compound, symmetry, system, functional, electron work function [eV]
Au₂RuO₅, No. 51, (100) surface plane, ML-r²SCAN+rVV10, 6.20